Rough figures, taken from calculations and perturbed at random

Calculations on the Re_W–H_i center in 2H-WSe2 with approximate HSE06 (remark: the donor level of Re_W is probably too deep) yield an E_bind (energy released on pairing) for E_F = E_v + E_g/2 of -0.07 eV.

With approximate HSE06, we obtain for Ba on Hf's site next to W on Hf's site in monoclinic HfO2 (space group P21/c) (remark: the host may rearrange around Ba_Hf–W_Hf(+2)) an E(2+/+) - E_VBM of 0.83 eV.

With approximate HSE06, we obtain for the V_O–H_i center in cubic Y2O3 (space group Ia-3) an E(−/2−) - E_VBM of 6.19 eV.

With approximate HSE06, we obtain for Al on Si's site next to interstitial H in HfSiO4 (space group I41/amd) an E_bind (energy released on pairing) for Al_Si⁻ + H_i⁺ ⇌ (Al_Si–H_i)⁰ of 1.22 eV.

Calculations on the S_O–V_Zn center in zincite (ZnO) with approximate HSE06 (remark: S_O–v_Zn(+4) can rearrange into a lower defect; S_O–v_Zn(+4) may not be converged; S_O–v_Zn can rearrange into a lower defect) yield an E(4+/+) - E_VBM of 1.13 eV.

With approximate HSE06, we obtain for the Cu_Ga–Si_Ga center in zinc blende GaAs (space group F-43m) an E_bind (energy released on pairing) for n-type limit, E_F = E_c of 1.03 eV.

Calculations on the As_Si–N_i center in diamond cubic Si (space group Fd-3m) with approximate HSE06 yield an E_bind (energy released on pairing) for E_F = E_v + E_g/2 of 0.6 eV.

Calculations on Li on Ga's site next to Zn on Ga's site in wurtzite GaN (space group P63mc) with approximate HSE06 yield an E_bind (energy released on pairing) for Li_Ga⁻ + Zn_Ga⁻ ⇌ (Li_Ga–Zn_Ga)²⁻ of -0.37 eV.

With approximate HSE06, we obtain for the S_C–N_i center in 4H-SiC (space group P63mc) (remark: N_i can rearrange into a lower defect) an E_bind (energy released on pairing) for S_C²⁺ + N_i⁻ ⇌ (S_C–N_i)⁺ of 1.59 eV.

Calculations on the Hf_Si–V_Si center in α-quartz SiO2 (space group P3221) with approximate HSE06 (remark: Hf_Si–v_Si(-4) can rearrange into a lower defect; Hf_Si–v_Si(-4) has rearranged away from the named sites; Hf_Si–v_Si(-4) may not be converged; Hf_Si–v_Si can rearrange into a lower defect; v_Si(-4) may not be converged) yield an E_bind (energy released on pairing) for Hf_Si⁰ + V_Si⁴⁻ ⇌ (Hf_Si–V_Si)⁴⁻ of 1.7 eV.

With approximate HSE06, we obtain for the N_O–Zr_La center in hexagonal La2O3 an E(0/2−) - E_VBM of 5.46 eV.

Calculations on the S_O–S_O center in β-Ga2O3 with approximate HSE06 yield an E(2+/0) - E_VBM of 2.06 eV.

Calculations on the F_O–P_Si center in sinoite (Si2N2O) with approximate HSE06 yield an E_bind (energy released on pairing) for F_O⁻ + P_Si⁺ ⇌ (F_O–P_Si)⁰ of 1.99 eV.

Calculations on the C_O–Ca_Al center in sapphire (Al2O3) with approximate HSE06 yield an E(−/2−) - E_VBM of 4.44 eV.

Calculations on fluorine diffusing interstitially in rutile SnO2 (q=+1) with approximate r²SCAN yield a migration energy along [1 1 0] of 2.06 eV.

Calculations on the point defect Cd_Al in w-AlN with approximate HSE06 yield an E_CBM - E(0/−) of 4.92 eV.

Calculations on the Cl_O–Ga_Zr center in monoclinic ZrO2 with approximate HSE06 yield an E_bind (energy released on pairing) for Cl_O⁺ + Ga_Zr⁻ ⇌ (Cl_O–Ga_Zr)⁰ of 1.44 eV.

With approximate HSE06, we obtain for the O_i–O_i center in monoclinic HfZrO4 (hafnium zirconium oxide) (space group Pc) (alloy with ordered site occupancy) an E_CBM - E(2+/0) of 4.01 eV.

With approximate r²SCAN, we obtain for Zr migration by the vacancy mechanism in Ta (space group Im-3m) (bcc, on Ta's site, paired with a vacancy of Ta) a migration barrier in all three dimensions of 1.2 eV.

With approximate HSE06, we obtain for Cl on S's site in 2H-WS2 (space group P63/mmc) (remark: at or just beyond a band edge in HSE06) an E_CBM - E(0/−) of 0.26 eV.